Surrogate-model predictions

| formula | symmetry | case | method | remark | result |
|---|---|---|---|---|---|
| α-Al2O3 | R-3c | vacancy–Fe complex (V_Al–Fe_i) | surrogate DFT-HSE06 | shallow levels aren't counted | ε(+/2+) − Ev 1.2 eV |
| alpha-Ge | - | Sb–Fe complex (Sb_Ge–Fe_i) | surrogate DFT-HSE06 | shallow levels aren't counted | ε(+/2+) − Ev 0.18 eV |
| HfO4Zr | Pc | Ti–W complex (Ti_Hf–W_Hf), ordered arrangement of the alloy atoms | estimated DFT-HSE06 | shallow levels aren't counted | ε(4−/2−) − Ev 5.09 eV |
| α-quartz O2Si | P3_221 | Sr–Na complex (Sr_Si–Na_i) | ML-DFT-HSE06 | shallow levels aren't counted | ε(−/0) − Ev 2.37 eV |
| GaInO4Zn | P2/m | Ca–Fe complex (Ca_Zn–Fe_i), ordered arrangement of the alloy atoms | ML-estimated DFT-HSE06 | shallow levels aren't counted | ε(+/2+) − Ev 1.67 eV |
| wurtzite AlN | P6_3mc | C–K complex (C_Al–K_i) | estimated DFT-HSE06 | shallow levels aren't counted | ε(0/+) − Ev 3.31 eV |
| zinc-blende GeSi | F-43m | Ga–S complex (Ga_Ge–S_Ge), ordered arrangement of the alloy atoms | ML-predicted DFT-HSE06 | shallow levels aren't counted | ε(−/0) − Ev 0.99 eV |
| wurtzite OZn | - | La–vacancy complex (La_Zn–V_Zn) | surrogate DFT-HSE06 | shallow levels aren't counted | ε(0/+) − Ev 0.44 eV |
| ferroelectric orthorhombic HfO2 | - | Nb–Sc complex (Nb_Hf–Sc_Hf) | ML-estimated DFT-HSE06 | shallow levels aren't counted | ε(3−/2−) − Ev 5.73 eV |
| wurtzite GaN | - | Ag–Al complex (Ag_Ga–Al_Ga) | ML-predicted DFT-HSE06 | shallow levels aren't counted | ε(0/+) − Ev 0.15 eV |
| cubic diamond (C) | - | Te–H complex (Te_C–H_i) | estimated DFT-HSE06 | shallow levels aren't counted | ε(+/2+) − Ev 0.17 eV |
| A-type La2O3 | - | Al–C complex (Al_La–C_La) | estimated DFT-HSE06 | shallow levels aren't counted | ε(3+/4+) − Ev 0.38 eV |
| hafnon (HfO4Si) | - | Si–Cu complex (Si_Hf–Cu_i) | estimated DFT-HSE06 | shallow levels aren't counted | ε(+/2+) − Ev 2.41 eV |
| c-In2O3 | - | N–Ni complex (N_O–Ni_i) | estimated DFT-HSE06 | shallow levels aren't counted | ε(3+/5+) − Ev 0.61 eV |
| monoclinic Ga2O3 | - | Al–O complex (Al_Ga–O_Ga) | ML-predicted DFT-HSE06 | shallow levels aren't counted | ε(−/0) − Ev 2.91 eV |
| rutile GeO2 | P42/mnm | I on O's site next to interstitial F | ML-DFT-HSE06 | shallow levels aren't counted | ε(+/2+) − Ev 0.86 eV |